# Surrogate-model predictions for materials that may not exist (not simulated directly)

With ML-r²SCAN, we obtain for a (01-11)-oriented surface of Ra<sub>6</sub>PtRu<sub>2</sub>O<sub>12</sub>Cl<sub>2</sub> (space group P-3m1) a filled surface-state level above E<sub>v</sub> of 0.245 eV.

Calculations on a (010)-oriented surface of BaAlCuSe<sub>3</sub> (space group Cmcm) with ML-r²SCAN+rVV10 yield a filled surface-state level above E<sub>v</sub> of 0.244 eV.

Calculations on a (130)-oriented surface of CsVN<sub>2</sub> (space group Cmce) with ML-r²SCAN yield a filled surface-state level above E<sub>v</sub> of 0.215 eV.

Calculations on a (102)-oriented surface of YCuOTe (space group P4/nmm) with ML-r²SCAN yield a filled surface-state level above E<sub>v</sub> of 0.56 eV.

Calculations on a (001)-oriented surface of Ca<sub>3</sub>CoN<sub>3</sub> (space group Cmcm) with ML-r²SCAN yield a filled surface-state level above E<sub>v</sub> of 0.173 eV.

Calculations on the (201) surface of strontium cobalt tungstate (space group P-1, no. 2) with ML-r²SCAN+U yield a filled surface-state level above E<sub>v</sub> of 0.154 eV.

With ML-r²SCAN, we obtain for the (102) surface of BaAgTeF (space group P4/nmm) a filled surface-state level above E<sub>v</sub> of 0.338 eV.

With ML-r²SCAN, we obtain for the (31-2) surface of SrSnVO5 (space group C2/c) a filled surface-state level above E<sub>v</sub> of 0.327 eV.

Calculations on the (10-11) surface of SrAg2(CO3)2 (space group R-3) with ML-r²SCAN yield a filled surface-state level above E<sub>v</sub> of 0.285 eV.

With ML-r²SCAN, we obtain for the (001) surface of MnGa2O4 (space group I-4) a filled surface-state level above E<sub>v</sub> of 0.76 eV.

With ML-r²SCAN, we obtain for a (10-1)-oriented surface of Ba<sub>6</sub>Sc<sub>3</sub>Al<sub>9</sub>Ge<sub>4</sub>O<sub>32</sub> (space group P2<sub>1</sub>/m) a filled surface-state level above E<sub>v</sub> of 0.63 eV.

With ML-r²SCAN, we obtain for a (010)-oriented surface of Ni<sub>2</sub>PdO<sub>4</sub> (space group Cmmm) a filled surface-state level above E<sub>v</sub> of 0.248 eV.

Calculations on a (10-1)-oriented surface of Cs<sub>2</sub>AlH<sub>4</sub>F<sub>10</sub> (space group P2<sub>1</sub>/c) with ML-r²SCAN+U yield a filled surface-state level above E<sub>v</sub> of 0.278 eV.

Calculations on a (010)-oriented surface of TaO(PO<sub>4</sub>) (space group Cc) with ML-r²SCAN yield a filled surface-state level above E<sub>v</sub> of 0.61 eV.

Calculations on a (112)-oriented surface of Ge<sub>2</sub>SiS<sub>4</sub> (space group Pnma) with ML-r²SCAN yield a filled surface-state level above E<sub>v</sub> of 0.204 eV.

Calculations on a (10-10)-oriented surface of Cr<sub>2</sub>S<sub>3</sub> (space group P-31c) with ML-r²SCAN yield a filled surface-state level above E<sub>v</sub> of 0.443 eV.

Calculations on the (111) surface of Ba2CoNbO6 (space group Fm-3m) with ML-r²SCAN+U yield a filled surface-state level above E<sub>v</sub> of 0.181 eV.

With ML-r²SCAN, we obtain for a (001)-oriented surface of Li<sub>2</sub>BeGeO<sub>4</sub> (space group I-4) a filled surface-state level above E<sub>v</sub> of 0.56 eV.

Calculations on a (0001)-oriented surface of Mg<sub>2</sub>InCr<sub>3</sub>S<sub>8</sub> (space group R-3m) with ML-r²SCAN yield a filled surface-state level above E<sub>v</sub> of 0.93 eV.

Calculations on a (10-10)-oriented surface of SrIrF<sub>6</sub> (space group R-3) with ML-r²SCAN yield a filled surface-state level above E<sub>v</sub> of 0.248 eV.

With ML-r²SCAN, we obtain for a (0001)-oriented surface of RhBO<sub>3</sub> (space group R-3c) a filled surface-state level above E<sub>v</sub> of 0.251 eV.

Calculations on a (010)-oriented surface of CsKMoO<sub>4</sub> (space group Cc) with ML-r²SCAN yield a filled surface-state level above E<sub>v</sub> of 0.438 eV.

Calculations on a (110)-oriented surface of Ba<sub>5</sub>Np<sub>2</sub>O<sub>10</sub> (space group Cmc2<sub>1</sub>) with ML-r²SCAN yield a filled surface-state level above E<sub>v</sub> of 0.233 eV.

With ML-r²SCAN+U, we obtain for a (11-20)-oriented surface of YF<sub>3</sub> (space group R-3c) a filled surface-state level above E<sub>v</sub> of 0.74 eV.